# Estimates from a network trained on simulations for possibly hypothetical materials (not first-principles results)

Ti2Si2PSe [P2_1/m, No. 11] by ML-r²SCAN+rVV10 -> cohesive energy 5.15 eV atom⁻¹
Mo2Cu3Zn3O12 [P1, No. 1] by ML-r2SCAN -> birefringence magnitude 0.174
POF [P2_12_12_1, No. 19] by ML-r²SCAN+D4 -> volume per atom 16.1 Å3/atom
Ag2GaAlYb [I4/mmm, No. 139] by ML-r2SCAN -> colour parameter L* 81.6
Ba2AgGa [I4/mmm] by ML-r2SCAN -> width of the energy range where the principal components of Re ε differ in sign 0.000 eV
interface between Hf5Ga3 and α-Ga2O3(0001) by ML-r²SCAN with HSE06 band edges (remark: this method failed a lab check) -> φ_Bp 4.68 eV
Ba3Ca7MgFe7As9F9 [P21/c] by ML-r2SCAN -> elastic constant C11 115 GPa
MgLi14Si4 [I-42d, No. 122] by ML-r²SCAN shifted to the HSE06 gap -> refractive-index anisotropy at 589 nm 0.27
BiIn2Ca8 [C2/m, No. 12] by ML-r2SCAN -> product of resistivity and electron mean free path along the most favourable axis 35.8 ×10⁻¹⁶ Ω m²
AgNaSe [P4/nmm, No. 129] by ML-r2SCAN -> refractive index n 2.56
Na3Sc2SF7 [R-3c] by ML-r2SCAN -> hole Fröhlich coupling constant 11.5
HfCuMgSe4 [Imma, No. 74] by ML-r2SCAN -> specific heat c_v at 298 K 0.287 J/g·K